Neural-network predictions for real and hypothetical materials (not first-principles results)

Calculations on Lu$_{3}$Fe$_{4}$Co$_{6}$Pt$_{2}$N$_{3}$ (R3) with ML-DFT-r2SCAN yield a lowest plasma frequency of 1.71 eV.